Estimates for ideal, clean interfaces

compound  functional  remark  W_sep [J/m^2]
cubic Cu(111)/rhombohedral AgScO2(11-20) interface  estimated r2SCAN+rVV10  this method failed a lab check: work of separation  1.27
Y(0001)/YTaO4(010) (M′-fergusonite structure) interface  estimated r2SCAN+rVV10  this method failed a lab check: a work of adhesion's change between two substrates  1.55
TiSi2(111) (Fddd)/cubic Na(110) interface  estimated r2SCAN+rVV10  -  1.2
I4/mcm TlInSe2(100) on P63/mmc InSe(0001)  estimated r2SCAN+rVV10  -  0.22
tetragonal WSi2(110)/hexagonal AuSn(0001) interface  estimated r2SCAN+rVV10  -  2.77
cubic BaMoO3(100)/tetragonal TaRu(101) interface  estimated r2SCAN+rVV10  -  3.13
monoclinic CoGe(100)/orthorhombic TlF(100) interface  estimated r2SCAN+rVV10  this method failed a lab check: work of separation  0.58
P6222 NbSi2(0001) on Pm-3m ScPt3(111)  estimated r2SCAN+rVV10  -  4.39
cubic TiN(100)/hexagonal Ti3Al(0001) interface  estimated r2SCAN+rVV10  -  2.56
hexagonal CuScO2(11-20)/cubic AlP(110) interface  estimated r2SCAN+rVV10  -  1.21
P63/mmc Zn(0001) on I4/m Nb5Te4(110)  estimated r2SCAN+rVV10  -  0.82
orthorhombic Cu3Al(100)/rhombohedral LiCoO2(0001) interface  estimated r2SCAN+rVV10  this method failed a lab check: work of separation  0.92
P213 PdGa(110) on P6/mmm LaZn5(11-21)  estimated r2SCAN+rVV10  -  2.78
Sb(0001)/LaInO3(001) (orthorhombic perovskite structure) interface  estimated r2SCAN+rVV10  this method failed a lab check: a work of adhesion's change between two substrates  0.49
cubic HfN(100)/hexagonal TiSe(10-10) interface  estimated r2SCAN+rVV10  -  1.06
P63/mmc Ti2AlN(0001) on R-3m Bi4Te3(01-15)  estimated r2SCAN+rVV10  this method failed a lab check: work of separation  2.73
cubic KI(110)/tetragonal Sr4As2O(001) interface  estimated r2SCAN+rVV10  -  0.32
tetragonal MgF2(100)/rhombohedral RbPrSe2(0001) interface  estimated r2SCAN+rVV10  -  0.21
orthorhombic SiSe2(110)/tetragonal Ba2ZrO4(001) interface  estimated r2SCAN+rVV10  -  0.25
Au(001)/Nb2C(01−11) (anti-CdI2 structure) interface  estimated r2SCAN+rVV10  this method has passed no lab check, and failed one on pairs that react  3.32
tetragonal TiH2(101)/hexagonal AlN(0001)A interface  estimated r2SCAN+rVV10  this method failed a lab check: work of separation  2.9
tetragonal TiSb2(110)/cubic DyH2(111) interface  estimated r2SCAN+rVV10  -  1.62
cubic ScPt3(111)/cubic SrPd2(111) interface  estimated r2SCAN+rVV10  -  2.89
cubic LaTe(100)/cubic ThTe(110) interface  estimated r2SCAN+rVV10  -  0.94